ML-PBEsol+SOC predicts that RuPd15Ga6Al6Sr2 (R3m) has a ρ(300 K) of 26.6 micro-ohm cm.
ML-PBEsol predicts that Pd5Ru (C2) has a ρ(300 K) of 26.1 micro-ohm cm.
ML-PBEsol gives V2Ti2C3 (C2/m) a ρ(300 K) of 22.9 micro-ohm cm.
ML-r2SCAN predicts that Pt4Sn2Cu3Y3Rb (Cmcm) has a ρ(300 K) of 37.2 micro-ohm cm.
ML-r2SCAN gives MoPdY (Pnma) a ρ(300 K) of 50 micro-ohm cm.
ML-r2SCAN gives Pb3Zr5Se (P63/mcm) a ρ(300 K) of 70 micro-ohm cm.
ML-r2SCAN gives FePd4Si3 (Pmn21) a ρ(300 K) of 58 micro-ohm cm.
ML-r2SCAN predicts that Y2Pt6B (Fm-3m) has a ρ(300 K) of 30.1 micro-ohm cm.
ML-r2SCAN predicts that Hg6Cu7 (C2) has a ρ(300 K) of 13.4 micro-ohm cm.
ML-r2SCAN predicts that RuCoAs (P-62m) has a ρ(300 K) of 69 micro-ohm cm.
ML-PBEsol+SOC gives NbBa2O4 (I4/mmm) a ρ(300 K) of 37.1 micro-ohm cm.
ML-PBEsol+SOC gives Au3W10Sn3 (P2/m) a ρ(300 K) of 32.8 micro-ohm cm.
ML-PBEsol predicts that GaInSr3 (Cmcm) has a ρ(300 K) of 47 micro-ohm cm.
ML-PBEsol gives MoB3 (P-6m2) a ρ(300 K) of 10.6 micro-ohm cm.
ML-PBEsol predicts that ScCo2B6 (Immm) has a ρ(300 K) of 31.6 micro-ohm cm.
ML-r2SCAN predicts that IrMg2Sr (Cmcm) has a ρ(300 K) of 24.1 micro-ohm cm.
ML-r2SCAN predicts that TiY6Te5 (C2/m) has a ρ(300 K) of 90 micro-ohm cm.
ML-PBEsol+SOC predicts that ZrPdGa (P-6m2) has a ρ(300 K) of 41.2 micro-ohm cm.
ML-r2SCAN predicts that Ir3Ge2Te (Pnma) has a ρ(300 K) of 43.5 micro-ohm cm.
ML-PBEsol gives TaZrMg2N4 (P2/m) a ρ(300 K) of 32.5 micro-ohm cm.
ML-PBEsol predicts that Sr3Al9Fe2Pt3 (Fd-3m) has a ρ(300 K) of 94 micro-ohm cm.
ML-r2SCAN gives Hf3N (P6322) a ρ(300 K) of 67 micro-ohm cm.
ML-r2SCAN gives LuFe4B (P6/mmm) a ρ(300 K) of 27.0 micro-ohm cm.
ML-r2SCAN predicts that TiHf4N5 (I4/m) has a ρ(300 K) of 21.1 micro-ohm cm.
ML-r2SCAN predicts that AgZn2Al12Mg4 (P4/mmm) has a ρ(300 K) of 8.3 micro-ohm cm.
ML-r2SCAN predicts that Y2ZnGa3Cu5Au15 (I4/mmm) has a ρ(300 K) of 19.8 micro-ohm cm.
ML-PBEsol predicts that Mg14B14W3N8 (R-3m) has a ρ(300 K) of 26.0 micro-ohm cm.
ML-PBEsol+SOC predicts that Sn9Cu14In3Nb2S3 (I4mm) has a ρ(300 K) of 35.5 micro-ohm cm.
ML-PBEsol+SOC gives NiCoTe6 (R-3) a ρ(300 K) of 47 micro-ohm cm.
ML-PBEsol+SOC predicts that ZnMn2B2 (I4/mmm) has a ρ(300 K) of 28.5 micro-ohm cm.
ML-r2SCAN predicts that Sc2NS (R-3m) has a ρ(300 K) of 23.2 micro-ohm cm.
ML-r2SCAN predicts that TiZr3C4 (C2/m) has a ρ(300 K) of 20.9 micro-ohm cm.